# Machine-learning estimates (not first-principles results)

With ML-DFT (r2SCAN), we obtain for Mn7Zn6Ni10 (space group R-3m) a longitudinal sound velocity vL of 5.35 km s⁻¹.
With ML-r2SCAN+rVV10, we obtain for Y2ZnCo (space group R3m) a longitudinal sound velocity vL of 3.95 km s⁻¹.
With ML-DFT (r2SCAN), we obtain for PdAs (space group Cmcm) a longitudinal sound velocity vL of 4.35 km s⁻¹.
With ML-DFT (r2SCAN), we obtain for Pd3Sn2S2 (space group R-3m) a longitudinal sound velocity vL of 3.84 km s⁻¹.
Calculations on Pt2PdAs (space group P3m1) with ML-DFT (r2SCAN) yield a longitudinal sound velocity vL of 3.97 km s⁻¹.
Calculations on Sr2NiCuP2 (space group P-6m2) with ML-r2SCAN+rVV10 yield a longitudinal sound velocity vL of 5.36 km s⁻¹.
With ML-DFT (r2SCAN), we obtain for DyCrAl4 (space group Cmcm) a longitudinal sound velocity vL of 5.77 km s⁻¹.
With ML-r2SCAN+rVV10, we obtain for Y6C3Cl2F4 (space group P3112) a longitudinal sound velocity vL of 5.34 km s⁻¹.
With ML-DFT (r2SCAN), we obtain for CaNb15Mo2W3N (space group P4/mmm) a longitudinal sound velocity vL of 4.90 km s⁻¹.
With ML-r2SCAN+rVV10, we obtain for TiMn2S6 (space group C2/m) a longitudinal sound velocity vL of 4.44 km s⁻¹.
Calculations on Zn2Ni2In (space group Cmmm) with ML-DFT (r2SCAN) yield a longitudinal sound velocity vL of 4.59 km s⁻¹.
Calculations on Co2NiGe (space group Fm-3m) with ML-DFT (r2SCAN) yield a longitudinal sound velocity vL of 5.66 km s⁻¹.
With ML-r2SCAN+U, we obtain for Sr2NbReMg6 (space group Fm-3m) a longitudinal sound velocity vL of 4.60 km s⁻¹.
Calculations on NiN (space group P63/mmc) with ML-DFT (r2SCAN) yield a longitudinal sound velocity vL of 7.13 km s⁻¹.
Calculations on Sr2Mn4InSi2 (space group Immm) with ML-DFT (r2SCAN) yield a longitudinal sound velocity vL of 4.59 km s⁻¹.
Calculations on NbRh2In (space group Cc) with ML-DFT (r2SCAN) yield a longitudinal sound velocity vL of 5.26 km s⁻¹.